Machine-learning estimates, not calculations

{"compound": "Fe(110) on Ni2Si(100) (Co2Si structure)", "method": "ML-estimated r2SCAN+rVV10", "remark": "this method has passed no lab check, and failed one on pairs that react", "interface separation energy [J/m2]": 4.31}
{"compound": "P4/mbm Mo3B2 (110) deposited on Fm-3m HfC (100)", "method": "ML-estimated r2SCAN+rVV10", "work of separation per unit area [J/m2]": 4.12}
{"compound": "Fm-3m Cu (100) deposited on Pnma BaH2 (100)", "method": "ML-estimated r2SCAN+rVV10", "remark": "this method failed a lab check: work of separation", "work of separation per unit area [J/m2]": 1.47}
{"compound": "P2_1/c Pt5Se4 (001) deposited on P2_1/m HfSe3 (001)", "method": "ML-estimated r2SCAN+rVV10", "remark": "this method failed a lab check: work of separation", "work of separation per unit area [J/m2]": 0.6}
{"compound": "Cmcm CaAg (010) deposited on P-3m1 Mg3Sb2 (10-11)", "method": "ML-estimated r2SCAN+rVV10", "remark": "this method failed a lab check: work of separation", "work of separation per unit area [J/m2]": 1.1}
{"compound": "Pm-3m SrZrO3(110) on F-43m CdSe(110)", "method": "ML-estimated r2SCAN+rVV10", "work of separation per unit area [J/m2]": 1.15}
{"compound": "I4/mcm Ta5Si3 (110) deposited on Im-3m Cr (110)", "method": "ML-estimated r2SCAN+rVV10", "work of separation per unit area [J/m2]": 4.08}
{"compound": "Fm-3m Pd (100) deposited on F-43m LiZnN (100)", "method": "ML-estimated r2SCAN+rVV10", "remark": "this method failed a lab check: work of separation", "work of separation per unit area [J/m2]": 2.07}
{"compound": "P6_3/mmc Li3P (10-10) deposited on P6_3/mmc BN (0001)", "method": "ML-estimated r2SCAN+rVV10", "work of separation per unit area [J/m2]": 0.23}
{"compound": "P4/mmm NbRu (111) deposited on Cmcm ScSi (111)", "method": "ML-estimated r2SCAN+rVV10", "work of separation per unit area [J/m2]": 3.46}
{"compound": "C2/m CuAl (001) deposited on Fm-3m TiC (100)", "method": "ML-estimated r2SCAN+rVV10", "work of separation per unit area [J/m2]": 2.23}
{"compound": "Pm-3m ScPd3 (111) deposited on I4/mmm Pt2Si (112)", "method": "ML-estimated r2SCAN+rVV10", "work of separation per unit area [J/m2]": 3.31}
{"compound": "Cmcm ScSi (001) deposited on Fm-3m Pb (110)", "method": "ML-estimated r2SCAN+rVV10", "work of separation per unit area [J/m2]": 1.38}
{"compound": "I4/mcm TiSb2 (112) deposited on P4/mmm CuAu (110)", "method": "ML-estimated r2SCAN+rVV10", "work of separation per unit area [J/m2]": 1.93}
{"compound": "P-3m1 SiTe2 (01-11) deposited on Pnma Na2S5 (011)", "method": "ML-estimated r2SCAN+rVV10", "remark": "this method failed a lab check: work of separation", "work of separation per unit area [J/m2]": 0.25}
{"compound": "Fm-3m PtSn2 (110) deposited on P4_2/m PdS (101)", "method": "ML-estimated r2SCAN+rVV10", "remark": "this method failed a lab check: work of separation", "work of separation per unit area [J/m2]": 1.41}
{"compound": "R-3m HgIn (10-14) deposited on I4/mmm TaNi2 (001)", "method": "ML-estimated r2SCAN+rVV10", "work of separation per unit area [J/m2]": 2.93}
{"compound": "CuAu (101) on a ZnGa2O4 (001) (spinel structure) substrate", "method": "ML-estimated r2SCAN+rVV10", "remark": "this method failed a lab check: a work of adhesion's change between two substrates", "interface separation energy [J/m2]": 0.98}
{"compound": "P21/c Ba2TiO4(010) on Pmc21 AlGaN2(010) [wurtzite (10-10)]", "method": "ML-estimated r2SCAN+rVV10", "work of separation per unit area [J/m2]": 1.15}
{"compound": "Im-3m W (110) deposited on Pnma Cr3C (001)", "method": "ML-estimated r2SCAN+rVV10", "work of separation per unit area [J/m2]": 6.11}
{"compound": "Pnma PtSi (101) deposited on P6_3/mcm Hf5Ge3 (10-11)", "method": "ML-estimated r2SCAN+rVV10", "work of separation per unit area [J/m2]": 3.32}
{"compound": "Im-3m Na(100) on P63/mmc Ti(10-11)", "method": "ML-estimated r2SCAN+rVV10", "work of separation per unit area [J/m2]": 1.09}
{"compound": "I4_1/amd Sn (100) deposited on Imma MgB7 (010)", "method": "ML-estimated r2SCAN+rVV10", "remark": "this method failed a lab check: work of separation", "work of separation per unit area [J/m2]": 2.08}
{"compound": "Fm-3m Al (110) deposited on Fm-3m Pt (110)", "method": "ML-estimated r2SCAN+rVV10", "work of separation per unit area [J/m2]": 6.45}
{"compound": "P63/mmc Ti2AlN(0001) on Pnma BaCu2S2(101)", "method": "ML-estimated r2SCAN+rVV10", "remark": "this method failed a lab check: work of separation", "work of separation per unit area [J/m2]": 3.02}
{"compound": "Pm-3m TmAu(100) on Fd-3m YNi2(100)", "method": "ML-estimated r2SCAN+rVV10", "work of separation per unit area [J/m2]": 3.21}
{"compound": "P4/mmm CoPt(100) on R-3 NiTiO3(0001)", "method": "ML-estimated r2SCAN+rVV10", "remark": "this method failed a lab check: work of separation", "work of separation per unit area [J/m2]": 1.48}
{"compound": "Pm-3m PdCu3 (110) deposited on P4/nmm WO3 (001)", "method": "ML-estimated r2SCAN+rVV10", "remark": "this method failed a lab check: work of separation", "work of separation per unit area [J/m2]": 1.1}
{"compound": "P6_3/mcm Ti5Si3 (0001) deposited on P6_3/mmc PdTe (0001)", "method": "ML-estimated r2SCAN+rVV10", "work of separation per unit area [J/m2]": 4.22}
{"compound": "P-6m2 WC (10-10) deposited on Fm-3m SrF2 (110)", "method": "ML-estimated r2SCAN+rVV10", "remark": "this method failed a lab check: work of separation", "work of separation per unit area [J/m2]": 0.5}
{"compound": "C2/m Ni3Sn4 (001) deposited on I-42m Cu2ZnSiTe4 (001)", "method": "ML-estimated r2SCAN+rVV10", "remark": "this method failed a lab check: work of separation", "work of separation per unit area [J/m2]": 0.98}
{"compound": "Ca (001) on a TaSi2 (0001) (C40 structure) substrate", "method": "ML-estimated r2SCAN+rVV10", "remark": "this method has passed no lab check, and failed one on pairs that react", "interface separation energy [J/m2]": 1.99}